# Neural-network predictions for real and hypothetical materials (not calculations)

We ran ML-DFT (r2SCAN) on the strontium–magnesium anti-site defect pair in monoclinic Sr4Mg23O2 [C2/m] (charge: 0) and found that its energy to exchange two nearby atoms is 1.13 eV. We ran ML-DFT (r2SCAN) on amorphous In76W24 oxide (remark: a learned potential made the glass) and found that its static dielectric constant is 16.6. We ran ML-HSE06 + SOC on the In0.0625Al0.9375As/GaAs0.625P0.375 heterojunction on a (001) GaAs substrate (remark: this method failed a lab check) and found that its electron barrier from the first layer into the second is 0.09 eV. We ran ML-r²SCAN+rVV10 on the (31-4) surface plane of monoclinic La10Ni2O3N5 [C2/m] and found that its work function is 2.33 eV. We ran ML-GW (G0W0 from r²SCAN) on monoclinic BaMn3Cd9Se14 [P21] and found that its predicted band gap is 0.68 eV. When orthorhombic La3Bi2As [Immm] is calculated with ML-r²SCAN+rVV10, the plasma frequency is 0.92 eV. When the In0.9375Al0.0625As/In0.9375Al0.0625As0.8125Sb0.1875 heterojunction on a (001) GaSb substrate is calculated with ML-HSE06 + SOC (remark: this method failed a lab check), the electron barrier from the first layer into the second is 0.03 eV. We ran an ML model of a dielectric-dependent hybrid + SOC on the PbTi0.25Ge0.75O3/KTaO3 heterojunction on a (001) SrZrO3 substrate (remark: this method failed a lab check) and found that its electron barrier from the first layer into the second is 0.47 eV. When BeSnSbP [Cc] is calculated with ML-G0W0 with spin-orbit coupling, the predicted band gap is 0.92 eV. We ran ML-DFT (r2SCAN) on crystalline PdW on a-HfO2, with 2 O/nm² at the interface (remark: a learned potential made the glass) and found that its unrelaxed work of separation is 2.66 J/m². We ran ML-r²SCAN+rVV10 with HSE06 band edges on 1L WSi2N4 contacted by RuO2(110) (remark: this method failed a lab check) and found that its electron barrier is 2.06 eV. We ran ML-r²SCAN+rVV10 on Im-3m V(100) on Fd-3m LaNi2(100) (remark: this method failed a lab check) and found that its work of separation is 3.57 J/m².